Predictions of a model fitted to DFT (not calculations).

## BaHfCo4O7 (Cc)
ML-r²SCAN+U results
hole mass: 8.7 m_e

## Sc3AlO (Pm-3m)
ML-r²SCAN results
phonon-limited resistivity at 300 K: 30.2 μΩ cm

## Pt3P2 (P63/mmc), neutral Pt vacancy, Pt-rich
ML-r²SCAN results
formation energy: 0.76 eV

## CoNbO4 (P2/c), neutral V_{O} defect, O-rich
ML-r²SCAN results
formation energy: 3.48 eV

## (1 1 0) Co3Te2Ge2 surface (Immm)
ML-r²SCAN results
work function: 4.68 eV

## junction between Hg0.3125Zn0.1875Mg0.5S0.4375Se0.3125Te0.25 and In0.6875Al0.3125As0.875P0.125 grown on GaP(110)
ML-HSE06 + SOC results
remark: this method failed a lab check
hole barrier from the first layer into the second: -0.64 eV

## Mg3ScN3 (P6_3/mmc)
ML-r²SCAN results
hole mass: 1.23 m_e

## Ca3MgTi6Zn2O18 (P-1)
ML-PBEsol results
predicted band gap: 2.94 eV

## sodium tetrathiotantalate (P-43m)
ML-r²SCAN results
shear modulus: 5.2 GPa

## Na6AuF12 (R-3)
ML-r²SCAN results
shear modulus: 15.6 GPa

## Ho2Ac(OH)9 (P6_3/m)
ML-r²SCAN results
formation energy: -2.10 eV/atom

## Ga8Si10CO32 (P1)
ML-r²SCAN results
hole mass: 18.8 m_e